These calculated values have been blurred a little, so none is exact

polar orthorhombic HfO2, nearest-neighbor pair of tantalum in place of one hafnium atom and a La_Hf substitution / approximate HSE06 (remark: the host may rearrange around La_Hf–Ta_Hf(+2)) / position of the +2/+1 level above the VBM 0.96 eV
alpha-Al2O3, nearest-neighbor pair of Zr in place of one Al atom and C in place of one O atom / approximate HSE06 / ε(+2/+1) referenced to the valence band edge 2.01 eV
monoclinic ZrO2, Sc on Zr's site / approximate HSE06 (remark: the host may rearrange around Sc_Zr(+1)) / ε(+1/0) above the valence band maximum 0.93 eV
hexagonal La2O3, nearest-neighbour pair of H at an interstitial site and the Si-on-La substitution / approximate HSE06 / position of the +2/0 level above the VBM 3.58 eV
rutile GeO2 (P42/mnm), nearest-neighbor pair of an As_Ge substitution and Al on the Ge site / approximate HSE06 (remark: at or just beyond a band edge in HSE06) / location of ε(0/-2) above the valence band edge 3.67 eV
rock-salt MgO, complex of one Sc atom in place of a host Mg atom and the Ga_Mg substitutional defect at nearest-neighbour separation / approximate HSE06 / E(+2/0) − E_VBM 5.14 eV
diamond cubic Si (Fd-3m), sulfur at a silicon site / approximate HSE06 / transition level above valence band (+1/0) 1.06 eV
zinc-blende InP (F-43m), Zn substituting for In next to a single N atom replacing P / approximate HSE06 (remark: at or just beyond a band edge in HSE06) / ε(0/-1) above the valence band maximum 0.02 eV
wurtzite GaN (P63mc), complex of an O atom occupying a N site and the N vacancy / approximate HSE06 / +1/0 level relative to the VBM 2.48 eV